| compound | symmetry | functional | hole mass [m_e] |
|---|---|---|---|
| La3YCu2Ge2Se10 | Cmc21 | ML-r2SCAN+rVV10 | 0.90 |